tetragonal HfZr₂Zn [P4/mmm, no. 123] by ML-DFT-r2SCAN => intraband plasma frequency 3.76 eV
tetragonal CuIn₂AsSe₂ [I-4m2, no. 119] by ML-r²SCAN+rVV10 => average linear thermal expansion coefficient at room temperature 7.1 ppm/°C